Estimates, from a fitted model

Re: ML-estimated work function Φ of Mn3Si5
It's 4.98 electronvolts.

The room-temperature ML-estimated work function in Ni4HgO5 is 5.6 eV.